Surrogate-model predictions

- zinc-blende GaP, Te on P's site next to Y on Ga's site: estimated HSE06 binding energy when E_F lies at mid-gap -0.01 eV